Estimates, from a fitted model

# ML-estimated highest zone-centre phonon frequency [cm-1]; ML-estimated modulus of compression [GPa]; ML-estimated melting point [K]; ML-estimated Debye temperature [kelvin]
GdLi2K3GeF12 | 607 43 955 320
Ge2In2Pb2O9 | 828 90 1384 315
AgBiAs2Se6 | 254 36 799 174
HoBr2 | 203 21 1122 162
Co3NdAl4Te12 | 334 38 1108 209
Zr2YRb4F15 | 568 33 1020 275
CrEuSrO4 | 627 140 2035 439
BaFeSn2O6 | 725 150 1757 420
Sm2Si3Au | 376 100 1764 352
Ti2VF12 | 796 20 661 334
BrCl5 | 485 6.7 189 142
K2SCr2O9 | 1156 25 845 285
Cr6PtCl10 | 397 29 905 211
SnCuMnNd2O8 | 682 160 1671 428
As2Pd3S8 | 482 18 834 186
Al3YAs4O12 | 920 65 1204 401
As0.69Sb1.31O3 | 784 23 796 247
Na2CoW2O8 | 918 90 1303 358
ICCl | 1063 10 382 132
Mg2As1.63P0.37O7 | 1105 110 1426 549
KBSe2 | 886 15 741 163
Zr3K2O3 | 515 80 1825 372
Ni3CrGdGe5 | 312 130 1356 354
Sr2ScFe0.95Zn0.05O5 | 714 130 1957 460
MoCoCa2O6 | 785 150 1782 495
CuS2Cl | 429 30 534 231
tetragonal SRu2Si2 (I4/mmm) | 500 170 1635 424
Li2NiW2S8 | 499 42 1052 259
monoclinic PbK2Cl6 (C2/m) | 290 13 665 150
NdRbGeO4 | 787 78 1693 347
CuCo3P3H2O12 | 2108 78 1162 454
tetragonal CsV0.15Mn0.85F4 (P4/n) | 640 21 844 207